ML-r2SCAN+rVV10 predicts that HgZn₂S₃ (Cmc2₁, #36) has a directionally averaged lattice thermal conductivity κl at 300 K for a monoisotopic composition (Peierls–Boltzmann equation, r2SCAN) of 2.49 W m⁻¹ K⁻¹.